Estimated by a model fitted to DFT

Compound; System; Method; E_bind (positive if bound) for Liᵢ• + Oᵢ× -> (Liᵢ-Oᵢ)• [eV]
beta-gallium oxide; O–Li complex (Oᵢ–Liᵢ); ML-predicted HSE06; 0.31